Estimated by a model fitted to DFT

surrogate DFT (r2SCAN) predicts that Ta migration by the vacancy mechanism in In2O3 in Ia-3 (bixbyite, on In's site, paired with a vacancy of In, charge -1) has a migration barrier of 3.19 eV.

ML-estimated hybrid DFT (HSE06) gives interstitial Be next to interstitial N in monoclinic ZrO2 in P21/c (remark: shallow levels aren't counted) a transition level ε(+3/+1) measured from the VBM of 1.88 eV.

surrogate hybrid DFT (HSE06) gives a pair made of Y incorporated on the Ga sublattice and Ba incorporated on the Ga sublattice (Y_Ga–Ba_Ga) in β-Ga2O3 in No. 12 an E_bind (positive means attraction) for Ba_Ga^+1 + Y_Ga^0 -> (Ba_Ga–Y_Ga)^+1 of 0.28 eV.

surrogate hybrid DFT (HSE06) gives a pair made of a S vacancy and Si incorporated on the Mo sublattice (V_S–Si_Mo) in 2H-MoS2 in No. 194 an E_bind (positive means attraction) for Si_Mo^0 + V_S^0 -> (Si_Mo–V_S)^0 of 0.55 eV.

ML-hybrid DFT (HSE06) gives As migration by the interstitial mechanism in ZnO in P63mc (wurtzite, charge -1) a migration barrier of 1.09 eV.

ML-predicted hybrid DFT (HSE06) gives a pair made of Li incorporated on the Ti sublattice and Al incorporated on the Ti sublattice (Li_Ti–Al_Ti) in rutile (O2Ti) an E_bind (positive means attraction) for Al_Ti^0 + Li_Ti^-1 -> (Al_Ti–Li_Ti)^-1 of 0.51 eV.

ML-estimated hybrid DFT (HSE06) gives B on Si's site next to interstitial Ni in zinc-blende SiGe in F-43m (an ordered alloy) an E_bind (positive means attraction) for Fermi level at the valence band maximum of 0.56 eV.

ML-predicted hybrid DFT (HSE06) gives vanadium interstitial migration in garnet Al5O12Y3 (q = 0) a migration barrier of 0.78 eV.